Estimates for ideal, clean interfaces

compound  method  remark  W$_{sep}$ [J m⁻²]
Al (110)/TlInTe$_{2}$ (100) junction  ML-predicted r2SCAN+rVV10  this method failed a lab check: work of separation  0.43
Pnma IrSi(101) on Pmn21 Cu2HgSiSe4(010)  ML-predicted r2SCAN+rVV10  this method failed a lab check: work of separation  1.16
Zr (0001)/rutile-type SiO$_{2}$ (110) stack  ML-predicted r2SCAN+rVV10  this method failed a lab check: a work of adhesion's change between two substrates  2.32
CoS$_{2}$ (100)/Cu (100) junction  ML-predicted r2SCAN+rVV10  -  1.93
HoTe (100)/Ti (10$\bar{1}$0) junction  ML-predicted r2SCAN+rVV10  -  2.17
Ni$_{3}$C (01$\bar{1}$2)/SrS (100) junction  ML-predicted r2SCAN+rVV10  this method failed a lab check: work of separation  1.5
Fddd TiGe2(111) on Fm-3m TiN(100)  ML-predicted r2SCAN+rVV10  -  1.08
Pm-3m NbO(100) on Fm-3m Au(110)  ML-predicted r2SCAN+rVV10  -  3.34
Nb$_{3}$S$_{4}$ (11$\bar{2}$0)/NaN$_{3}$ (01$\bar{1}$2) junction  ML-predicted r2SCAN+rVV10  this method failed a lab check: work of separation  0.55
NiB (111)/PtCoO$_{2}$ (0001) junction  ML-predicted r2SCAN+rVV10  -  5.44
MoSi$_{2}$ (001)/HfS$_{2}$ (0001) junction  ML-predicted r2SCAN+rVV10  this method failed a lab check: work of separation  0.68
Fm-3m CrN(100) on Fd-3m ZnCr2O4(100)  ML-predicted r2SCAN+rVV10  -  1.98
CoPt (101)/MgB$_{9}$N (10$\bar{1}$1) junction  ML-predicted r2SCAN+rVV10  this method failed a lab check: work of separation  3.59
HoRh (111)/trigonal SiO$_{2}$ (01$\bar{1}$1) junction  ML-predicted r2SCAN+rVV10  this method failed a lab check: work of separation  2.55
YGa$_{2}$ (0001)/MnAs (10$\bar{1}$0) junction  ML-predicted r2SCAN+rVV10  -  2.12
β-W (100)/PrMg (100) junction  ML-predicted r2SCAN+rVV10  -  3.23